Rough figures, taken from calculations and perturbed at random

{"compound": "h-BN", "space_group": "P63/mmc", "system": "B vacancy defect complexed with a H interstitial", "method": "approximate HSE06", "remark": "v_B can rearrange into a lower defect", "binding energy (positive if they attract) (v_B(-1) + H_i(0) → v_B–H_i(-1)) [eV]": 5.24}
{"compound": "monoclinic GaInO4Zn", "space_group": "P2/m", "system": "Sn replacing Ga complexed with a native O interstitial, ordered alloy structure", "method": "approximate HSE06", "remark": "Sn_Ga–O_i(+1) is lower with its parts further apart", "binding energy (positive if they attract) (Fermi level at mid-gap) [eV]": -0.29}
{"compound": "HfO2", "space_group": "Pca21", "system": "N on O's site next to a vacancy of O", "method": "approximate HSE06", "remark": "the host may rearrange around N_O–v_O(+7); N_O–v_O(+7) may not be converged; the host may rearrange around N_O(+5); N_O(+5) may not be converged; a level of N_O–v_O may be missing", "binding energy (positive if they attract) (N_O(+5) + v_O(+2) → N_O–v_O(+7)) [eV]": -0.74}
{"compound": "4H-CSi", "space_group": "P63mc", "system": "P replacing C complexed with a Si vacancy defect", "method": "approximate HSE06", "remark": "P_C–v_Si can rearrange into a lower defect; v_Si(-4) may not be converged; v_Si can rearrange into a lower defect", "binding energy (positive if they attract) (P_C(+1) + v_Si(-4) → P_C–v_Si(-3)) [eV]": 3.77}
{"compound": "low quartz (O2Si)", "system": "Zr replacing Si complexed with a native O interstitial", "method": "approximate HSE06", "binding energy (positive if they attract) (Zr_Si(0) + O_i(0) → Zr_Si–O_i(0)) [eV]": 0.36}
{"compound": "monoclinic ordered Hf0.5Zr0.5O2", "space_group": "Pc", "system": "Sr replacing Hf complexed with W replacing Hf, ordered alloy structure", "method": "approximate HSE06", "binding energy (positive if they attract) (Sr_Hf(-2) + W_Hf(+1) → Sr_Hf–W_Hf(-1)) [eV]": 0.51}
{"compound": "2H-Se2W", "system": "N replacing Se complexed with P replacing Se", "method": "approximate HSE06", "remark": "N_Se–P_Se(-2) has its parts in two layers", "binding energy (positive if they attract) (N_Se(-1) + P_Se(-1) → N_Se–P_Se(-2)) [eV]": -0.05}
{"compound": "OZn", "system": "Sn replacing Zn complexed with Sn replacing Zn", "method": "approximate HSE06", "remark": "Sn_Zn–Sn_Zn(+4) may not be converged", "binding energy (positive if they attract) (Sn_Zn(+2) + Sn_Zn(+2) → Sn_Zn–Sn_Zn(+4)) [eV]": -1.26}